Neural-network predictions for known or invented materials

1. Ge1 Sc2 Te4 in C2/m, neutral Te vacancy (V$_\text{Te}$), Te-rich: ML-r²SCAN+rVV10 ΔE$_{f}$ 2.72 eV
2. C1 Sb1 Zr2 in P6$_{3}$/mmc, neutral C vacancy (V$_\text{C}$), C-rich: ML-DFT-r2SCAN ΔE$_{f}$ 2.96 eV
3. Cu1 La2 Pd1 in Amm2, neutral Cu vacancy (V$_\text{Cu}$), Cu-rich: ML-DFT-r2SCAN ΔE$_{f}$ 0.54 eV
4. Ge4 Sn5 in R-3m, neutral Ge vacancy (V$_\text{Ge}$), Ge-rich: ML-DFT-r2SCAN ΔE$_{f}$ 1.68 eV
5. Ta5GaB2 in I4/mcm, neutral Ta vacancy, Ta-rich: ML-DFT-r2SCAN ΔE$_{f}$ 3.61 eV
6. Sn1 Ti1 Zn1 in Cmmm, neutral Sn vacancy (V$_\text{Sn}$), Sn-rich: ML-DFT-r2SCAN ΔE$_{f}$ 1.68 eV
7. Mg3(YO3)2 in Pnnm, neutral O vacancy, O-rich: ML-DFT-r2SCAN ΔE$_{f}$ 6.82 eV
8. Al6 Fe5 Ru5 in P6/mmm, neutral Ru vacancy (V$_\text{Ru}$), Ru-rich: ML-DFT-r2SCAN ΔE$_{f}$ 1.20 eV
9. TlY2Te4 in R-3m, neutral Y vacancy, Y-rich: ML-r²SCAN+rVV10 ΔE$_{f}$ 6.14 eV
10. O6 Sc1 Y3 in C2/m, neutral O vacancy (V$_\text{O}$), O-rich: ML-DFT-r2SCAN ΔE$_{f}$ 6.86 eV
11. La1 Li1 O8 W2 in P2/c, neutral O vacancy (V$_\text{O}$), O-rich: ML-DFT-r2SCAN ΔE$_{f}$ 5.15 eV
12. Ba2 Cu1 Nb1 O6 in Fm-3m, neutral O vacancy (V$_\text{O}$), O-rich: ML-DFT-r2SCAN ΔE$_{f}$ 1.23 eV